To the reader: each result here is what a machine-learned model estimates the named functional would give, not a calculation or measurement. Some random noise has been added.

If you need the incremental interstitial binding energy for one W atom in an interstitial position attached to a complex of one vacancy and four Te on adjoining lattice sites in Si (Fd-3m) (remark: all defects neutral), estimated HSE06 gives 0.05 eV.
For a monovacancy with two Bi substituted in its first shell in silicon with the Al interstitial attached (remark: all defects neutral), estimated HSE06 gives the binding energy of the added interstitial as about 3.8 eV.
The table lists the estimated HSE06 attachment energy (one extra neutral interstitial joining a neutral cluster, positive if bound) for silicon containing Cr at an interstitial site attached to a complex of one vacancy and four Zn on adjoining lattice sites as about 2.1 eV.
With the estimated HSE06 functional, the pair dissociation energy (energy needed to split the neutral pair into isolated neutral defects) for the nearest-neighbour configuration of Cl at an interstitial site and the As_Ge substitutional defect in Ge (Fd-3m) works out to 0.6 eV.
For the complex binding energy (sum of the two neutral formation energies minus that of the neutral pair) for a pair of adjacent defects in Ge comprising an interstitial Nb atom and Sn occupying one Ge site, the estimated HSE06 value is about 0.46 eV.
For a system consisting of a vacancy decorated with two Si on adjacent substitutional sites in Ge, the estimated HSE06 full dissociation energy (cost of separating the cluster into a vacancy and individual dopants, all neutral) is 0.4 eV.
Here the association energy (energy released on pairing, with all species neutral) for Cu at an interstitial site next to one Sr atom in place of a host Ge atom in Ge (Fd-3m) is given by estimated HSE06 as 2.09 eV.
Going by estimated HSE06, the neutral-pair binding energy (positive when the pair is more stable than its separate neutral parts) for Li occupying one Ge site in the first coordination shell of As at a site normally held by Ge in Ge (Fd-3m) should be 1.9 eV.
The estimated HSE06 result for the total binding energy of a dopant-vacancy complex of composition NGa3V in germanium (remark: all defects neutral) is about 3.6 eV.
For the defect-pair binding energy (all species neutral, positive for attraction) for a single F atom replacing Ge paired with the Cu interstitial at nearest-neighbour distance in SiGe, ordered as zinc blende (the real alloy is random), the estimated HSE06 value is 2.7 eV.
The estimated HSE06 result for the interstitial binding energy (relative to the existing neutral cluster and a distant neutral interstitial, positive if bound) of the Ta interstitial added to a dopant-vacancy complex of composition Zn3V in Si is about 2.1 eV.
